All values below are estimates from a machine-learned model of what the named method would give, not calculations or measurements. Some random noise has been added.

ML-estimated HSE06 hybrid DFT predicts the interstitial-to-cluster binding energy for diamond cubic elemental silicon containing one W atom in an interstitial position attached to a single Ge2V defect (remark: all defects neutral) to be about 3.60 eV.
Note that the ML-estimated HSE06 hybrid DFT binding energy (positive = bound) for neutral defects for copper at an interstitial site adjacent to lithium at an interstitial site in tungstenite (tungsten disulfide) (P6<sub>3</sub>/mmc) is 0.6 eV.
In this work, the segregation energy (dopant energy at the best interface site minus that inside the semiconductor) for the Mo_i defect at the interface between CoSi and Si(110) (remark: an idealized interface) at the ML-estimated r2SCAN meta-GGA level is -2.6 eV.
Within the ML-estimated r2SCAN meta-GGA approximation, the best-site segregation energy for a single C atom replacing Si at the interface between K and SiGe(110) (remark: an idealized interface) takes the value -0.9 eV.
ML-estimated r2SCAN meta-GGA predicts the interface segregation energy (lowest-energy interface site minus semiconductor bulk site) for a single B interstitial at an interface site in the Y$_{2}$In (relaxed from COD 1539401)/Si(001) stack (remark: an idealized interface) to be -2.9 eV.
The table lists the ML-estimated HSE06 hybrid DFT binding energy (positive if they attract) (between neutral defects) for a tin–vacancy defect pair (Sn_Si–V_Si) in zinc-blende SiGe (chemically ordered alloy) as 0.6 eV.
Using ML-estimated r2SCAN meta-GGA, we find that the dopant segregation energy (best interface site relative to the semiconductor interior, negative if the interface is preferred) for an interstitial H atom at the junction of TiB$_{2}$ (AlB2 type) and Si(111) (remark: an idealized interface) is -1.05 eV.
Within the ML-estimated HSE06 hybrid DFT approximation, the complex binding energy (> 0 is attractive) for neutral pair from neutral constituents for the (Ag_i–Cl_i) defect complex in cubic CaF2 takes the value 6.22 eV.
When TiN(001) on YF$_{3}$(010) (β-YF3 structure) with O at an areal density of 12.7 nm^-2 where the two meet (remark: not checked against measurements) is treated with ML-estimated r2SCAN meta-GGA, the interfacial work of separation is 0.03 J/m².
Q: What is the ML-estimated HSE06 hybrid DFT interstitial-to-cluster binding energy for an extra vanadium atom between lattice sites held at a vacancy decorated with four C on adjacent substitutional sites in diamond cubic Si (remark: all defects neutral)? A: about 2.78 eV.
Next is a complex of an As atom occupying an O lattice site and a Sn atom occupying a Ce lattice site in ceria (CeO₂) (Fm-3m, #225), where ML-estimated HSE06 hybrid DFT puts the binding energy (positive if they attract) (between neutral defects) at 3.86 eV.
The E_bind for neutral defects (energy cost of separating the pair) for a silver interstitial defect complexed with an iron interstitial defect in cassiterite (SnO2), according to ML-estimated HSE06 hybrid DFT, is 0.1 eV.
Evaluating the work of adhesion (energy per area to part the interface into relaxed surfaces, leaving the impurity where the energy is lower) for the Sb(0001)/Ta$_{2}$C(01$\bar{1}$1) (anti-CdI2 structure) interface after the addition of Zr at 12.3 atoms per nm² (remark: this method has passed no lab check, and failed one on pairs that react) with ML-estimated r2SCAN+rVV10 gives 3.3 J/m².
Method: ML-estimated r2SCAN meta-GGA; property: relaxed adhesion energy (work per area to split the interface, minimized over which surface keeps the impurity); structure: the NiAl(110)/TiB(210) (FeB structure) stack with an amount of O equivalent to 0.64 ML between the layers (remark: not checked against measurements); value: 0.7 J/m².
If ML-estimated r2SCAN meta-GGA is used for an interstitial F atom at the buried interface of CuS$_{2}$-covered Si(001) (remark: an idealized interface), the resulting best-site segregation energy (interface minus semiconductor interior) is about -1.37 eV.
ML-estimated HSE06 hybrid DFT puts the pair binding energy (neutral pair from neutral constituents, > 0 is attractive) for Be on Mg's site next to interstitial Li in MgO (Fm-3m) at 2.7 eV.
